Estimated by a model fitted to DFT

tetragonal Mn3Ga(001)/rutile RuO2(100) | ML-estimated r2SCAN+rVV10 | work of interfacial separation: 4.2 J m⁻²
cubic ZrRh3(111)/pyrite-type PdSb2(111) | ML-estimated r2SCAN+rVV10 | work of interfacial separation: 3 J m⁻²
P63/mmc Ru(0001) on P63mc InN(0001)A | ML-estimated r2SCAN+rVV10 (remark: this method failed a lab check: work of separation) | work of interfacial separation: 3.5 J m⁻²
cubic Ir(111)/orthorhombic MoO3(100) | ML-estimated r2SCAN+rVV10 (remark: this method failed a lab check: work of separation) | work of interfacial separation: 1.1 J m⁻²